Properties predicted by machine learning for materials that may not exist (not simulated directly):

[ML-r²SCAN] Zn3MnVN4 in No. 215: imaginary part of the interband dielectric function at 0.5 eV = 13.2
[ML-r²SCAN] Ca2RhPt3Si4 in No. 115: imaginary part of the interband dielectric function at 0.5 eV = 51